Machine-learning estimates, not calculations

## rhombohedral perovskite LaAlO3, Mg at the La position adjacent to Si at the Al position
estimated HSE06 hybrid DFT results
binding energy (positive if they attract) (Mg_La(-1) + Si_Al(+1) → Mg_La–Si_Al(0)): 0.23 eV

## θ-Al2O3, Cr interstitial migration, charge state +2
estimated r2SCAN meta-GGA results
migration barrier: 0.71 eV

## hexagonal BN, Ta at the B position adjacent to an O interstitial defect
surrogate HSE06 hybrid DFT results
remark: shallow levels aren't counted
transition level above valence band (+1/0): 2.31 eV

## polar orthorhombic HfO2, As interstitial migration, charge state 0
surrogate HSE06 hybrid DFT results
migration barrier: 1 eV